Surrogate-model predictions

{"compound": "monoclinic HfO2", "space_group": "P21/c, no. 14", "system": "bromine-on-oxygen substitution adjacent to a sulfur-on-oxygen substitution", "method": "ML-HSE06 hybrid DFT", "remark": "shallow levels aren't counted", "(7+/5+) thermodynamic transition level above the valence band edge [eV]": 0.73}
{"compound": "HfZrO4", "space_group": "Pc, no. 7", "system": "lanthanum-on-zirconium substitution adjacent to a rhenium-on-hafnium substitution, an ordered alloy", "method": "estimated HSE06 hybrid DFT", "pair binding energy (neutral pair from neutral constituents, > 0 is attractive) [eV]": 3.35}
{"compound": "2H-MoS2", "system": "iodine-on-sulfur substitution adjacent to a titanium-on-molybdenum substitution", "method": "ML-HSE06 hybrid DFT", "remark": "shallow levels aren't counted", "acceptor ionization energy (0/−) [eV]": 0.19}
{"compound": "2H-WSe2", "space_group": "P63/mmc", "system": "Al on W's site next to Sb on W's site", "method": "ML-predicted HSE06 hybrid DFT", "pair binding energy ((Al_W-Sb_W)^0 formed from Al_W^0 + Sb_W^- + h⁺, > 0 is attractive) [eV]": 0.34}
{"compound": "monoclinic ZrO2", "space_group": "P21/c", "system": "Ba on Zr's site next to Sr on Zr's site", "method": "ML-predicted HSE06 hybrid DFT", "pair binding energy ((Ba_Zr-Sr_Zr)^4- formed from Ba_Zr^2- + Sr_Zr^2-, > 0 is attractive) [eV]": -0.33}
{"compound": "θ-Al2O3", "system": "Ta_i diffusion, doubly positive", "method": "estimated HSE06 hybrid DFT", "migration barrier [eV]": 1.42}
{"compound": "zincblende SiGe", "space_group": "F-43m, no. 216", "system": "phosphorus-on-germanium substitution adjacent to an interstitial sodium atom, an ordered alloy", "method": "surrogate HSE06 hybrid DFT", "remark": "shallow levels aren't counted", "(2+/0) thermodynamic transition level above the valence band edge [eV]": 0.77}
{"compound": "zincblende GaAs", "system": "Sc_i diffusion, singly positive", "method": "ML-r2SCAN meta-GGA", "migration barrier [eV]": 1.44}
{"compound": "MgO", "space_group": "Fm-3m", "system": "Cr migration by the interstitial mechanism, rock-salt, charge 0", "method": "ML-r2SCAN meta-GGA", "migration barrier [eV]": 0.48}
{"compound": "4H-SiC", "space_group": "P63mc", "system": "As on C's site next to S on C's site", "method": "ML-predicted HSE06 hybrid DFT", "pair binding energy (EF = Ev + Eg/2, > 0 is attractive) [eV]": -0.89}
{"compound": "bixbyite In2O3", "system": "tungsten-on-indium substitution adjacent to an interstitial chromium atom", "method": "estimated HSE06 hybrid DFT", "remark": "shallow levels aren't counted", "(2+/+) thermodynamic transition level above the valence band edge [eV]": 2.48}
{"compound": "diamond cubic Si", "space_group": "Fd-3m, no. 227", "system": "palladium on a lattice site adjacent to selenium on a lattice site", "method": "estimated HSE06 hybrid DFT", "pair binding energy ((Pd_Si-Se_Si)^2+ formed from Pd_Si^0 + Se_Si^2+, > 0 is attractive) [eV]": 1.06}
{"compound": "wurtzite AlN", "system": "manganese-on-aluminum substitution adjacent to a manganese-on-aluminum substitution", "method": "ML-predicted HSE06 hybrid DFT", "pair binding energy (EF = Ev + Eg/2, > 0 is attractive) [eV]": -0.06}
{"compound": "rhombohedral LaAlO3", "system": "sulfur-on-oxygen substitution adjacent to a tantalum-on-aluminum substitution", "method": "ML-HSE06 hybrid DFT", "remark": "shallow levels aren't counted", "(2+/+) thermodynamic transition level above the valence band edge [eV]": 4.32}
{"compound": "zircon-type HfSiO4", "system": "W_i diffusion, singly positive", "method": "ML-predicted r2SCAN meta-GGA", "migration barrier [eV]": 1.07}
{"compound": "wurtzite GaN", "system": "boron-on-gallium substitution adjacent to a molybdenum-on-gallium substitution", "method": "ML-estimated HSE06 hybrid DFT", "pair binding energy (EF = Ev + Eg/2, > 0 is attractive) [eV]": 0.26}
{"compound": "diamond-cubic Ge", "system": "indium on a lattice site adjacent to an interstitial iron atom", "method": "surrogate HSE06 hybrid DFT", "pair binding energy ((In_Ge-Fe_i)^+ formed from In_Ge^- + Fe_i^+ + h⁺, > 0 is attractive) [eV]": 0.47}
{"compound": "ZnSe", "space_group": "F-43m", "system": "Zr migration by the interstitial mechanism, zinc-blende, charge 0", "method": "ML-r2SCAN meta-GGA", "migration barrier [eV]": 1.21}
{"compound": "2H-WS2", "space_group": "P63/mmc, no. 194", "system": "nitrogen-on-sulfur substitution adjacent to a scandium-on-tungsten substitution", "method": "ML-predicted HSE06 hybrid DFT", "remark": "shallow levels aren't counted", "acceptor ionization energy (0/−) [eV]": 0.23}
{"compound": "cubic diamond (C)", "system": "chlorine on a lattice site adjacent to phosphorus on a lattice site", "method": "ML-predicted HSE06 hybrid DFT", "pair binding energy ((Cl_C-P_C)^2+ formed from Cl_C^+ + P_C^+, > 0 is attractive) [eV]": -0.98}
{"compound": "SiO2", "space_group": "P3221", "system": "Zr migration by the interstitial mechanism, α-quartz, charge +1", "method": "ML-estimated r2SCAN meta-GGA", "migration barrier [eV]": 0.54}
{"compound": "β-Ga2O3", "system": "tellurium-on-oxygen substitution adjacent to a zinc-on-gallium substitution", "method": "ML-predicted HSE06 hybrid DFT", "remark": "shallow levels aren't counted", "(5+/3+) thermodynamic transition level above the valence band edge [eV]": 1.01}
{"compound": "wurtzite BeO", "system": "Sb_i diffusion, triply positive", "method": "ML-estimated r2SCAN meta-GGA", "migration barrier [eV]": 2.45}
{"compound": "zinc-blende AlAs", "space_group": "F-43m", "system": "B on Al's site next to P on Al's site", "method": "surrogate HSE06 hybrid DFT", "pair binding energy ((B_Al-P_Al)^+ formed from B_Al^0 + P_Al^+, > 0 is attractive) [eV]": 0.13}